{"formula": "RuAl on Si(111)", "xc": "ML-r2SCAN", "interfacial energy [J m-2]": 0.20}
{"formula": "a-S46As42Si12", "xc": "ML-r2SCAN+D3", "remark": "a learned potential made the glass", "energy of formation [eV atom⁻¹]": -0.21}
{"formula": "LN (LiNbO3)", "sg": "P21/c", "case": "(100)-oriented surface, from the bulk band edges", "xc": "ML-r2SCAN", "valence band maximum below the vacuum level [eV]": 7.15}
{"formula": "Ba2FeTeO6", "sg": "P21/m", "case": "Fe_Te + Te_Fe antisite pair, charge: 0", "xc": "ML-r2SCAN+U", "formation energy of a close antisite pair [eV]": 1.51}
{"formula": "Cu2InGaS4", "sg": "I-4", "case": "Mg atom occupying an In lattice site (MgIn)", "xc": "ML-HSE06", "remark": "further charges may be stable", "(0/−) thermodynamic transition level above the valence band edge [eV]": 0.08}
{"formula": "a-SiO2/(Sc,Zr)Ox/a-HfO2 (Sc:Zr = 50:50 in the interlayer)", "xc": "ML-r2SCAN", "remark": "a learned potential made the glass; this method failed a lab check; the HfO2 is largely crystalline", "threshold voltage shift ΔVth [V]": -0.088}
{"formula": "1L Bi2Se3/NbC(100) interface", "xc": "ML-r2SCAN+rVV10", "Wad (unrelaxed) [J m-2]": 0.66}
{"formula": "CuB3Te5", "sg": "P1", "xc": "ML-r2SCAN", "predicted energy gap [eV]": 0.78}
{"formula": "Ba2ZnTl", "sg": "P21/m", "xc": "ML-r2SCAN", "enthalpy of formation [eV atom⁻¹]": -0.34}
{"formula": "tin(IV) iodate (Sn(IO3)4)", "sg": "C2/m", "xc": "ML-r2SCAN", "remark": "without LO-TO splitting", "highest optical phonon frequency at Γ [cm-1]": 848}
{"formula": "Ca2Ga3Ru18Pb4", "sg": "R-3m", "xc": "ML-PBEsol", "bulk resistivity at room temperature [μΩ-cm]": 89}
{"formula": "Hf7ZrO16", "sg": "P1", "case": "Nb on Hf's site, in the growth that favours it most", "xc": "ML-r2SCAN with HSE06 band edges", "remark": "further charges may be stable", "defect formation energy E^f for a mid-gap Fermi level [eV]": 0.34}